These calculated values have been blurred a little, so none is exact

Task: estimate the approximate HSE06 result for Nb on Hf's site next to S on O's site in monoclinic HfO2 in P21/c (remark: a level of Nb_Hf–S_O may be missing).
Answer: transition level above valence band (+5/+3) 1.07 eV